Values estimated by a neural network for possibly hypothetical materials (not calculations)

With ML-r2SCAN, we obtain for a-Ni0.84P0.06K0.06Nb0.04 (remark: a learned potential made the glass) a per-atom formation energy of 0.0 eV per atom. With ML-r²SCAN+rVV10, we obtain for glassy W0.45Zn0.36Ga0.19O2 (remark: a learned potential made the glass) a per-atom formation energy of -2.0 eV per atom. Calculations on a-Al₂₉Sb₁₂Te₃₃Se₂₆ (at.%) with ML-r²SCAN+rVV10 (remark: a learned potential made the glass) yield a per-atom formation energy of -0.5 eV per atom. With ML-r²SCAN+rVV10, we obtain for amorphous Al57Hf32Mg11 oxynitride with 33% N (remark: a learned potential made the glass) a per-atom formation energy of -2.7 eV per atom. With ML-r²SCAN+rVV10, we obtain for glassy tellurium silicon oxynitride (Te0.63Si0.37O0.959N0.694) (remark: a learned potential made the glass) a per-atom formation energy of -1.2 eV per atom. Calculations on glassy Si0.89Li0.11Ox with ML-r²SCAN+rVV10 (remark: a learned potential made the glass) yield a per-atom formation energy of -2.9 eV per atom. Calculations on a-Co0.9Sr0.08Si0.02 with ML-r2SCAN (remark: a learned potential made the glass) yield a per-atom formation energy of 0.1 eV per atom. Calculations on glassy Al0.42Te0.35Zr0.23O1.79 with ML-r²SCAN+rVV10 (remark: a learned potential made the glass) yield a per-atom formation energy of -2.5 eV per atom. With ML-r2SCAN, we obtain for a-Co0.85Ti0.11Sn0.04 (remark: a learned potential made the glass) a per-atom formation energy of 0.0 eV per atom. With ML-r²SCAN+rVV10, we obtain for glassy La0.31Sn0.24Ga0.23In0.22O1.62 (remark: a learned potential made the glass) a per-atom formation energy of -2.4 eV per atom. Calculations on glassy Hf0.72Nb0.19Si0.09O2.1 with ML-r²SCAN+rVV10 (remark: a learned potential made the glass) yield a per-atom formation energy of -3.5 eV per atom. With ML-r²SCAN+rVV10, we obtain for amorphous Pd47Si31Hf22 oxide (remark: a learned potential made the glass) a per-atom formation energy of -2.3 eV per atom. With ML-r²SCAN+rVV10, we obtain for amorphous Si64Ti28B5La3 oxide (remark: a learned potential made the glass) a per-atom formation energy of -3.0 eV per atom. Calculations on amorphous Mo85Ga9Nb6 oxide with ML-r²SCAN+rVV10 (remark: a learned potential made the glass) yield a per-atom formation energy of -2.3 eV per atom. Calculations on glassy Nb0.58Sc0.42O2.08 with ML-r²SCAN+rVV10 (remark: a learned potential made the glass) yield a per-atom formation energy of -3.2 eV per atom. Calculations on glassy Hf0.55Ba0.26Zr0.13Ti0.06O1.74 with ML-r²SCAN+rVV10 (remark: a learned potential made the glass) yield a per-atom formation energy of -3.6 eV per atom. Calculations on a-Fe0.4B0.31Co0.22Ta0.07 with ML-r2SCAN (remark: a learned potential made the glass) yield a per-atom formation energy of -0.1 eV per atom. Calculations on glassy Si0.55Sr0.27Y0.1Ca0.08O1.6 with ML-r²SCAN+rVV10 (remark: a learned potential made the glass) yield a per-atom formation energy of -3.2 eV per atom. Calculations on glassy Ca0.81Si0.19Ox with ML-r²SCAN+rVV10 (remark: a learned potential made the glass) yield a per-atom formation energy of -3.2 eV per atom. With ML-r²SCAN+rVV10, we obtain for amorphous Si62Sr38 oxide (remark: a learned potential made the glass) a per-atom formation energy of -3.2 eV per atom. With ML-r²SCAN+rVV10, we obtain for glassy Zr0.48Al0.3Nb0.22O1.96 (remark: a learned potential made the glass) a per-atom formation energy of -3.3 eV per atom. Calculations on amorphous Al73La18Mg5Ga4 oxide with ML-r²SCAN+rVV10 (remark: a learned potential made the glass) yield a per-atom formation energy of -3.3 eV per atom. Calculations on glassy Sn0.76W0.14P0.1Ox with ML-r²SCAN+rVV10 (remark: a learned potential made the glass) yield a per-atom formation energy of -1.9 eV per atom. With ML-r²SCAN+rVV10, we obtain for a-SiO₂–Ga₂O₃ (71 mol% SiO₂, 29 mol% Ga₂O₃) (remark: a learned potential made the glass) a per-atom formation energy of -2.5 eV per atom.